Machine-learning estimates, not calculations

Calculations on Ca(111) on a polar orthorhombic hafnia-structured ZrO2(100) substrate with surrogate r²SCAN+rVV10 (remark: this method failed a lab check: a work of adhesion's change between two substrates) yield a work of separation of 1.68 J/m^2.
With surrogate r²SCAN+rVV10, we obtain for LaPt2(110)/Bi3Se4(0001) a work of separation of 1.8 J/m^2.
With surrogate r²SCAN+rVV10, we obtain for SrF2(111)/Dy2O2Te(102) a work of separation of 0.74 J/m^2.
With surrogate r²SCAN+rVV10, we obtain for ScNi2(110)/Si(110) (remark: this method failed a lab check: work of separation) a work of separation of 4.03 J/m^2.